{"formula": "amorphous Si-Al-O-N (cation ratio Si:Al = 75:25, N/(N+O) = 0.63)", "xc": "ML-r2SCAN with HSE06's shift", "remark": "a learned potential made the glass; this method failed a lab check", "index of refraction at 633 nm": 1.873}